ML-r²SCAN+rVV10 gives CsI (Fm-3m) a predicted band gap of 4.48 eV.